{"compound": "trigonal La1 O6 Ta1 Zr1", "space_group": "P-31c", "method": "ML-r2SCAN meta-GGA", "energy separation ΔE to the next valence band [eV]": 0.01}
{"compound": "Ba2Hg2PtS5", "space_group": "C2/m", "method": "ML-r2SCAN meta-GGA", "energy separation ΔE to the next valence band [eV]": 0.13}
{"compound": "LaMgAuP2", "space_group": "P3m1", "method": "ML-r2SCAN meta-GGA", "energy separation ΔE to the next valence band [eV]": 0.01}
{"compound": "monoclinic Ba1 F1 O4 P1 Zn1", "space_group": "Cc", "method": "ML-r2SCAN meta-GGA", "energy separation ΔE to the next valence band [eV]": 0.01}
{"compound": "triclinic As3 P3 Sc2 Sr5", "space_group": "P1", "method": "ML-r2SCAN+rVV10", "energy separation ΔE to the next valence band [eV]": 0.13}
{"compound": "monoclinic C7H8ClNO3S", "space_group": "Cc", "method": "ML-r2SCAN+rVV10", "energy separation ΔE to the next valence band [eV]": 0.00}
{"compound": "La3PbAlSe7", "space_group": "P63", "method": "ML-r2SCAN+rVV10", "energy separation ΔE to the next valence band [eV]": 0.05}
{"compound": "triclinic C7H14N4Se5W", "space_group": "P1", "method": "ML-r2SCAN+rVV10", "energy separation ΔE to the next valence band [eV]": 0.11}
{"compound": "La3Si6P11", "space_group": "P4bm", "method": "ML-r2SCAN meta-GGA", "energy separation ΔE to the next valence band [eV]": 0.06}
{"compound": "Gd3Ga5O12", "space_group": "Ia-3d", "method": "ML-r2SCAN meta-GGA", "energy separation ΔE to the next valence band [eV]": 0.00}
{"compound": "rhombohedral As4 Cd1 In4 Te1", "space_group": "R-3", "method": "ML-r2SCAN+rVV10", "energy separation ΔE to the next valence band [eV]": 0.00}
{"compound": "tetragonal Cl1 I2 Na7 O2", "space_group": "I4/mmm", "method": "ML-r2SCAN meta-GGA", "energy separation ΔE to the next valence band [eV]": 0.00}
{"compound": "SrNd2Se4", "space_group": "Cmcm", "method": "ML-r2SCAN+rVV10", "energy separation ΔE to the next valence band [eV]": 0.03}
{"compound": "trigonal Ag2 In1 Sc1 Se4", "space_group": "P-3m1", "method": "ML-r2SCAN meta-GGA", "energy separation ΔE to the next valence band [eV]": 0.00}
{"compound": "SrIn2Se4", "space_group": "Pnma", "method": "ML-r2SCAN+rVV10", "energy separation ΔE to the next valence band [eV]": 0.00}
{"compound": "rhombohedral O12 P3 Ti1 V1", "space_group": "R3c", "method": "ML-r2SCAN meta-GGA", "energy separation ΔE to the next valence band [eV]": 0.00}